Machine-learning estimates, not calculations

According to estimated HSE06, yttrium substituting for silicon beside strontium substituting for silicon in β-Si3N4 (remark: shallow levels aren't counted) has a 0/-1 transition level relative to the CBM (downward) of 4.6 eV.
According to surrogate HSE06, F on Si's site next to Zr on Si's site in 3C-SiC (remark: shallow levels aren't counted) has a transition level below conduction band (+2/+1) of 1.77 eV.